Estimated by a model fitted to DFT

We ran estimated r²SCAN+rVV10 on tetragonal Ba₂Nb₅O₉(001)/cubic SnF₃(100) (remark: this method failed a lab check: work of separation) and found that its ideal work of separation (W_sep) is 2.4 J m⁻². We ran estimated r²SCAN+rVV10 on tetragonal Hf₃Te₂(001)/tetragonal InGaAs₂(001) [zincblende (100)] (remark: this method failed a lab check: work of separation) and found that its ideal work of separation (W_sep) is 0.36 J m⁻². We ran estimated r²SCAN+rVV10 on orthorhombic VB(010)/rock-salt LaBi(100) and found that its ideal work of separation (W_sep) is 2.13 J m⁻². When fcc Ag(110)/monoclinic TiS₃(001) is calculated with estimated r²SCAN+rVV10 (remark: this method failed a lab check: work of separation), the ideal work of separation (W_sep) is 0.87 J m⁻². When hexagonal Hf₅Ge₃(10-10)/cubic GaP(110) is calculated with estimated r²SCAN+rVV10 (remark: this method failed a lab check: work of separation), the ideal work of separation (W_sep) is 2.66 J m⁻². When hexagonal AuSn(10-10)/tetragonal Ba₂Nb₅O₉(001) is calculated with estimated r²SCAN+rVV10, the ideal work of separation (W_sep) is 1.05 J m⁻². When P63/mmc Cd(0001) on P4/mbm KAlF4(001) is calculated with estimated r²SCAN+rVV10 (remark: this method failed a lab check: work of separation), the ideal work of separation (W_sep) is 0.16 J m⁻². We ran estimated r²SCAN+rVV10 on C15 ScNi₂(111)/fcc Th(111) and found that its ideal work of separation (W_sep) is 3.72 J m⁻².